Rough figures, taken from calculations and perturbed at random

With approximate DFT-HSE06, we obtain for interstitial Zn (Zn_{i}) diffusion in Si2N2O (Cmc21, orthorhombic) (orthorhombic, q=+2) a migration barrier (along [0 0 1]) of 0.66 eV.